Estimates, from a fitted model

Columns: ML-estimated Debye characteristic temperature [kelvins]; ML-estimated average atomic volume [Å³]; ML-estimated linear expansion coefficient [10⁻⁶/K]
Ta0.98Ru1.02: 293 15.77 7.4
PdMg3Y: 281 22.2 17
TaAu2: 240 16.82 10
cubic NbYbLi (Im-3m, no. 229): 186 22.8 18
Cd2CaTe4: 157 31.7 14
K2SiTe4: 138 36.5 29
Os3K2As3: 207 22.1 18
Si0.9Zr0.1N0.97O0.01: 789 11.67 4.1
Tb0.15Dy0.85: 174 31.5 10
B2N2Sc: 845 9.16 6.9
Na1.61Al0.98Si0.39Ga0.014: 346 24.2 28
ScB6: 813 9.16 5.6
CrSeCl: 251 21.4 17
Zr2Y: 256 26.2 7.8
Ca0.37Sr0.63Pd3Si: 252 17.51 14
BaCuSb: 250 28.8 15
DyFCu4: 300 13.96 15
Ir3Te4: 206 22.3 10
F7K3Mn: 291 15.57 28
PdCaGe3: 264 19.64 16
SrGe12Ni4: 298 17.07 14
SrScSi4N7: 767 11.05 4.9
La3BaSb5: 209 32.8 15
Ga3S4: 300 21.8 10
Al0.76Zn0.24: 393 16.43 21
La6DySi8B3Rh8: 311 17.99 10
Ba3Mn3B4As2O9: 329 15.48 12
PrAs2C: 260 20.2 12
NiTaSi: 412 13.33 9
BiYSSeO: 224 21.9 13
Ag0.98Pd0.02: 229 16.99 19
Lu(RuO3)4: 487 11.22 7.3